amorphous SiO2-Al2O3-B2O3 (molar ratio 80.2:15.6:4.2) / ML-r2SCAN with HSE06's shift (remark: a learned potential made the glass; this method failed a lab check) / estimated Tauc gap energy ET: 6.86 eV